# Surrogate-model predictions for possibly hypothetical materials

ML-DFT (r2SCAN) run on orthorhombic Ce₄P₄SeS (Aea2, #41) finished: G = 45.3 GPa
ML-DFT (r2SCAN) run on a-SiO₂/a-HfO₂ interface with V–P oxide interlayer (cation ratio 75:25) (remark: a learned potential made the glass; this method failed a lab check; the HfO2 is largely crystalline) finished: ΔV_th = -0.303 V